Estimates, from a fitted model

# ML-estimated lattice parameter a [Å]; ML-estimated formation energy [eV per atom]; ML-estimated average volume per atom [Å³]; ML-estimated thermal conductivity λ [W/mK]; ML-estimated bulk modulus [GPa]
BaH6C2 (P4_2/mnm) is 6.6 -0.36 11.32 3.12 24
Y1.007Te1.9S0.1 (P-3m1) is 4.85 -1.37 28.7 11.8 59
Pt2FeAu (P4/mmm) is 3.46 -0.14 14.79 28.6 220
Dy5Ga2.85Ge0.15 (I4/mcm) is 8.9 -0.62 25.4 1.40 62
MnGe2Pd2 (I4/mmm) is 5.46 -0.42 15.43 9.9 120
NdCu0.2Si0.8Ag (P-62m) is 7.4 -0.56 21.1 6.7 80
Cs2Ge4O9 (P-3c1) is 9.7 -2.04 15.23 2.63 79
BaAu4 (I4/m) is 6.7 -0.44 22.5 27.6 77
ZnWN2 (P63mc) is 2.85 -0.45 10.34 17.0 260
PrOs (Pm-3m) is 3.83 -0.06 22.4 19.2 110
YV4ZnO8 (Fd-3m) is 8.2 -2.71 10.96 4.82 180
La5O2C5 (P4/ncc) is 9.6 -1.34 18.17 2.29 90
Ti5.108Ge2.165Al0.6179Ru0.109 (P6_3/mcm) is 8.0 -0.62 16.27 7.0 130
MnCo (P4/mmm) is 2.66 -0.13 11.79 64 160
Tb3BaS6 (P6_322) is 7.2 -2.36 24.6 1.39 67
Ba3Ta2Zn0.15Cd0.85O9 (P-3m1) is 5.84 -3.10 14.29 2.07 140
YCe2Pb (Fm-3m) is 5.19 -0.49 31.9 3.78 41
MnAg2SiS4 (I-42m) is 5.75 -0.66 21.2 0.63 65
CaI2O7 (Pa-3) is 8.0 -1.05 15.03 1.79 39
RhSeF (P3m1) is 3.74 -1.06 16.15 6.6 60
Ti0.9Br0.1Cr2 (Fd-3m) is 7.5 -0.07 13.87 28.7 180
Ca10Si3Tl7 (P6_3/mcm) is 7.3 -0.49 28.2 7.3 40
V2Ge0.88As0.12C (P6_3/mmc) is 3.05 -0.52 11.81 21.0 200
TmF0.79Cl0.21O (R-3m) is 3.82 -4.05 13.70 4.28 110
Mg0.97Mn0.03GeSe2 (I-42d) is 6.21 -0.82 23.1 1.37 44
Nd4LiNi (F-43m) is 13.7 -0.17 28.0 0.80 39
Cd7Sb8Ir9 (Fm-3m) is 6.6 -0.21 20.0 15.7 140
LuAlNi4 (P6/mmm) is 5.43 -0.54 13.73 25.6 150
TbCo10Se2 (I4/mmm) is 7.7 -0.22 13.30 9.3 140
P4Pd4Ta5 (I4/m) is 8.9 -0.71 14.77 6.8 210
Sr3Nd4O9 (R3) is 6.5 -3.45 16.55 1.58 110
Fe7O12Sr (R-3) is 6.8 -1.90 10.64 5.9 190